Estimates, from a fitted model

For each compound: ML-estimated bulk modulus [gigapascals]; ML-estimated volume per atom [Å³]; ML-estimated modulus of rigidity [GPa]; ML-estimated T_m [K]
I3Mg2N3O13Ti: 36.3, 14.77, 21, 760
La2Nd3Ni3Ge11: 92, 20.0, 47, 1446
Cs2NiP2: 22.6, 30.0, 11, 1052
LaSeSb: 69, 27.9, 35, 1824
CaHfPbS4: 57, 23.4, 31, 1503
Bi2CuO6: 117, 12.81, 48, 1156
Hg0.4Rh0.6: 166, 16.24, 53, 1383
MoI5: 11.7, 37.3, 6.6, 567
K2Fe2Hg3F12: 56, 15.48, 19, 911
LiCaIn3N4: 115, 13.68, 64, 1514
Cl5CuSe (P4/mmm): 12.6, 25.7, 6.8, 388
ZnNiO3: 165, 9.64, 60, 1270
MnAlPd2: 141, 14.63, 42, 1612
LaSiRh4 (P6/mmm): 166, 16.71, 71, 2009
BiS: 40.1, 26.7, 18, 959
Ba2SrTl2(CuO4)2: 108, 14.92, 47, 1499
SbF5: 14.2, 15.06, 14, 374
F: 4.01, 15.15, 3.5, 78.0
CaCeSb: 45.3, 31.9, 27, 1942
FAl2: 74, 14.40, 40, 1040
Pd15Si4: 176, 14.29, 55, 1489
CeRu4In12: 90, 21.6, 48, 1270
Cu2S5: 52, 18.21, 24, 747
Be4Ge2O7(OH)2: 78, 9.44, 60, 1367